# Output of a DFT surrogate for possibly hypothetical materials (not calculations)

At the ML-DFT (r2SCAN) level, a (10-11) slab of Ga₂In₇ (P-31m, #162) shows a workfunction of 3.97 eV.

At the ML-DFT (r2SCAN) level, PbAlNi₂Ti₂ (I-42d, #122) shows an effective hole mass of 2.14 m₀.

According to ML-r²SCAN+rVV10 with HSE06 band edges, C2/m CoGe(001) on Cmce LaOS(111) (remark: this method failed a lab check) has a Schottky barrier Φ_n of 1.65 eV.

According to ML-DFT (r2SCAN), Rb₂K₂Te₂SeS (Cm, #8) has a predicted energy band gap of 1.11 eV.

At the ML-r²SCAN and r²SCAN+rVV10 level, Ag₄Na₉Rb₃Se₈ (Pm, #6) shows an electronic part of the relative permittivity (ε_el) of 4.37.

At the ML-RPBE level, a (100) slab of Cu₂Zn (Pa-3, #205) shows an E_ad of H using RPBE of -0.01 eV.

At the ML-r²SCAN and r²SCAN+rVV10 level, ZnAg₂SiTeSe₃ (Cc, #9) shows an electronic part of the relative permittivity (ε_el) of 7.73.

According to ML-r²SCAN+rVV10, TiO₄Se (P2₁/c, #14) has a rigidity modulus of 39.4 GPa.

At the ML-DFT (r2SCAN) level, Zr₄CN₃ (C2/m, #12) shows a predicted energy band gap of 0.00 eV.

According to ML-r²SCAN+rVV10 with HSE06 band edges, the NaO(10-10) (P-62m)/DyNiSb(100) (F-43m) heterointerface (remark: 4f levels left out) has a band offset VBM(film) − VBM(substrate) of -2.81 eV.

According to ML-r²SCAN+rVV10 with HSE06 band edges, PtS₂ monolayer/Ru(10-10) (remark: this method failed a lab check) has a Schottky barrier Φ_n of 1.60 eV.

At the ML-DFT (r2SCAN) level, a (110) slab of Mn₇Ti (Cmmm, #65) shows a workfunction of 3.85 eV.

According to an ML model of the study of a defect (r²SCAN+rVV10, against HSE06's band edges), interstitial H in TbCsS₂ (R-3m, #166) (remark: further charges may be stable) has an E_form (mid-gap Fermi level, growth conditions favoring the defect) of 1.50 eV.

At the ML-DFT (r2SCAN) level, Al₆Mo₃Si₄ (P6₃/mmc, #194) shows a Drude plasma frequency of 2.72 eV.

At the ML model of a dielectric-dependent hybrid+SOC level, the β-AlₓIn₁₋ₓGaO₃ (x = 0.5)–β-(AlₓGa₁₋ₓ)₂O₃ (x = 0.375) heterointerface, coherently strained to (010)-oriented β-In₀.₂₅Ga₁.₇₅O₃ (remark: this method failed a lab check) shows a band offset CBM(second layer) − CBM(first layer) of 0.76 eV.

At the ML-DFT (r2SCAN) level, TaNbSi2Mo2O15 (Pbca) (remark: without LO-TO splitting) shows a highest-frequency Γ mode without LO–TO splitting of 1158 cm⁻¹.